Approximate values from a learned model for known or invented materials:

According to ML-r2SCAN, triclinic Y₂Sb₃Ge (P-1) has a formation energy per atom of -0.82 eV/atom.